{"formula": "Cr (110) deposited on GeO2 (110) (rutile type)", "xc": "ML-r²SCAN+rVV10", "remark": "this method failed a lab check", "reversible work per unit area to separate the interface into two free surfaces [J m-2]": 2.30}
{"formula": "amorphous Si57Lu24B13Ge6 oxide", "xc": "ML-r²SCAN+rVV10", "remark": "a learned potential made the glass", "modulus of elasticity [GPa]": 67}
{"formula": "ZrVO3", "sg": "R3c", "case": "(11-20) surface", "xc": "ML-RPBE", "RPBE adsorption energy of CO [eV]": -1.08}
{"formula": "MgMoF6", "sg": "P-31c", "xc": "ML-r²SCAN+U", "CBM effective mass [m₀]": 30}
{"formula": "Rb2BiWO4(AsO4)", "sg": "Ibca", "case": "for T = 300 K", "xc": "ML-r²SCAN", "phonon thermal conductivity of the isotopically pure crystal [W m⁻¹ K⁻¹]": 0.66}
{"formula": "ZnInSnSb3", "sg": "Imm2", "xc": "ML-r²SCAN+rVV10", "remark": "without LO-TO splitting", "top zone-centre optical mode [cm⁻¹]": 200}
{"formula": "amorphous SiO2/HfO2 gate stack with 50% Yb–50% Mo oxide dipole layer", "xc": "ML-r²SCAN", "remark": "a learned potential made the glass; this method failed a lab check; the HfO2 is largely crystalline", "ΔVth [V]": -0.131}
{"formula": "ZnHf3N2", "sg": "P63/mmc", "xc": "ML-r²SCAN", "r2SCAN plasma frequency [eV]": 3.30}
{"formula": "RbSrNbS4", "sg": "P21/m", "case": "Sr vacancy (VSr)", "xc": "ML-HSE06", "remark": "further charges may be stable", "E(0/−1) - E_VBM [eV]": 1.14}
{"formula": "junction between Al0.375Ga0.625As0.1875Sb0.8125 and InAs, strained to InAs (001)", "xc": "ML-HSE06 + spin-orbit coupling", "remark": "this method failed a lab check", "ΔEv (Al0.375Ga0.625As0.1875Sb0.8125 relative to InAs) [eV]": 0.38}
{"formula": "VIr3/Cd2SeTe (001) Schottky junction", "xc": "ML-r²SCAN", "interfacial energy [J m-2]": 1.48}
{"formula": "Y3Cd on amorphous Al2O3 with 4.5 O/nm² between them", "xc": "ML-r²SCAN", "remark": "a learned potential made the glass", "unrelaxed work of adhesion [J m-2]": 3.42}
{"formula": "1L-ZrS3/AuAl2 (111)", "xc": "ML-r²SCAN+rVV10 with HSE06 band edges", "remark": "this method failed a lab check", "n-type barrier height [eV]": 0.18}
{"formula": "Cu2ZnAl2", "sg": "Pmmn", "xc": "ML-r²SCAN", "plasma frequency [eV]": 6.86}
{"formula": "CuO(SO4)", "sg": "Pnma", "xc": "ML-r²SCAN+U", "valence-band hole effective mass [m₀]": 4.2}
{"formula": "BaPd3Sc2", "sg": "P6/mmm", "case": "(11-21) surface", "xc": "ML-r²SCAN", "γ_surf [J m-2]": 0.93}